The following values are all machine-learning estimates of the named functional's results, rather than calculations or measurements. Some random noise has been added.

Turning to the barium-iron pair (Ba_B–Fe_B) in cubic boron arsenide (F-43m), the ML-HSE binding energy (positive if they attract) (between neutral defects) amounts to 0.5 eV.
The ML-r²SCAN result for the interface segregation energy (referenced to the dopant inside the semiconductor, negative if the best interface site attracts it) of a single P atom replacing Si at the ScPt3 (relaxed from COD 1523300)/Si(100) interface (remark: an idealized interface) is -0.78 eV.
At the ML-HSE level, the binding energy (positive if they attract) (between neutral defects) for Te_Si-Zn_Si in diamond cubic Si (Fd-3m) is about 2.5 eV.
Entry for H at an interstitial site paired with a Zr vacancy in zirconium silicate (ZrSiO4) (I4_1/amd): ML-HSE E_bind (neutral pair from neutral constituents, energy released on pairing) = 5.6 eV.
Checked the ML-r²SCAN interfacial work of separation (both surfaces relaxed, impurity retained by the one that binds it more strongly) for scheelite-type HfGeO4(001) covered first with 2.1e14 atoms/cm² of S and then with Sn(100) (remark: not checked against measurements) and got 0.32 J m-2.
Next is the Sn(100)/HfO2(001) (baddeleyite type) interface with 1.1e15 atoms/cm² of O (remark: not checked against measurements), where ML-r²SCAN puts the impurity-modified work of separation at 1.13 J m-2.
In this work, the binding energy (positive if they attract) (between neutral defects) for a Br substitutional on Te paired with a Na substitutional on Cd in cadmium(II) telluride at the ML-HSE level is 2.0 eV.
What does ML-HSE give for the binding energy of the complex for neutral pair from neutral constituents (isolated defects minus complex) of the (S_N–V_N) defect complex in β-trisilicon tetranitride? 2.57 eV.
The short answer is that the ML-HSE binding energy (neutral pair from neutral constituents, > 0 is attractive) for As on Ge's site next to Mg on Si's site in zinc-blende SiGe (F-43m, an ordered alloy) is 1.7 eV.
ML-HSE predicts the pairing energy (neutral defects, positive means attraction) for the aluminum-tungsten pair (Al(Sn)–W(Sn)) in tetragonal SnO to be about 0.0 eV.
The table lists the ML-r²SCAN relaxed interfacial work of separation for the Ru(0001)/rutile-type RuO2(110) interface with F impurities at 1.2e15 cm⁻² (remark: not checked against measurements) as 0.6 J m-2.
In ML-HSE, the binding energy of the complex (neutral pair from neutral constituents, energy cost of separating the pair) associated with a Zn_Si-Sc_i pair in diamond cubic silicon (Fd-3m, cubic) is 2.1 eV.
In the case of a carbon atom occupying an oxygen lattice site adjacent to vanadium at an interstitial site in α-quartz germanium oxide, the pairing energy for neutral pair from neutral constituents (positive means attraction) from ML-HSE is about 5.5 eV.
The binding energy of the complex (neutral defects, isolated defects minus complex) obtained with ML-HSE for a Si_Ge-Nbᵢ pair in α-germanium is 0.7 eV.
